Q: What does ML-r²SCAN+rVV10 give for Si–B–O–N glass (34.3 at.% Si, 3.8 at.% B, 37.1 at.% O and 24.8 at.% N) (remark: a learned potential made the glass)?
A: The density (d) is 2.53 g/cm³.

Task: estimate the ML-HSE06 result for monoclinic BaNiSe₂ (P2₁/c).
Answer: estimated E_gap 1.43 eV